Surrogate-model predictions

ML-predicted r²SCAN+rVV10 predicts that P-6m2 TaN(11-20) on Fm-3m LiCl(100) (remark: this method failed a lab check: work of separation) has a work of separation (WoS) of 0.7 J/m^2.
ML-predicted r²SCAN+rVV10 gives ZnSnF6 (01-12) (R-3) with a Pt3Si (11-1) (C2/m) overlayer (remark: this method failed a lab check: work of separation) a work of separation (WoS) of 0.55 J/m^2.
ML-predicted r²SCAN+rVV10 gives Pm-3n Mo3Si(100) on P42/mnm RuO2(110) a work of separation (WoS) of 3.69 J/m^2.
ML-predicted r²SCAN+rVV10 gives NiAs (10-11) (P63/mmc) with a HgIn (01-12) (R-3m) overlayer a work of separation (WoS) of 1.74 J/m^2.
ML-predicted r²SCAN+rVV10 predicts that ZnS (111)A (F-43m) with a Cu (111) (Fm-3m) overlayer (remark: this method failed a lab check: work of separation) has a work of separation (WoS) of 1.19 J/m^2.
ML-predicted r²SCAN+rVV10 predicts that I4/mcm Hf2Si(001) on Pnma Ca3AsN(100) (remark: this method failed a lab check: work of separation) has a work of separation (WoS) of 1.16 J/m^2.
ML-predicted r²SCAN+rVV10 predicts that ZrB2 (10-11) (P6/mmm) with a CoGa (110) (Pm-3m) overlayer has a work of separation (WoS) of 3.24 J/m^2.
ML-predicted r²SCAN+rVV10 gives Ir (111) on scheelite-type SrMoO4 (112) (remark: this method failed a lab check: a work of adhesion's change between two substrates) an interfacial cleavage energy of 0.82 J/m^2.
ML-predicted r²SCAN+rVV10 gives ZnCN2 (110) (I-42d) with a Ni3C (01-12) (R-3c) overlayer (remark: this method failed a lab check: work of separation) a work of separation (WoS) of 1.36 J/m^2.
ML-predicted r²SCAN+rVV10 gives Pd (111) on wurtzite-type GaN (10−10) (remark: this method failed its lab check) an interfacial cleavage energy of 2.37 J/m^2.
ML-predicted r²SCAN+rVV10 gives BaMoO4 (101) (I41/a) with a Fe2B (001) (I4/mcm) overlayer (remark: this method failed a lab check: work of separation) a work of separation (WoS) of 0.51 J/m^2.
ML-predicted r²SCAN+rVV10 gives CoCr2O4 (100) (Fd-3m) with an InP (100) (F-43m) overlayer a work of separation (WoS) of 2.35 J/m^2.